Estimates, from a fitted model

Table. ML-estimated highest phonon frequency [wavenumbers].
LiAlCH2O5 3304
NaAg3(IrO3)2 (space group C2/m, no. 12) 663
Ba3W2N6 932
LiBr0.27Cl0.73 230
NiGeS3 (space group R3c, no. 161) 433
Fe6Ag14Pb7 (space group C2/c, no. 15) 171
CdCuSb 149
Rb2Pb(HO)6 2556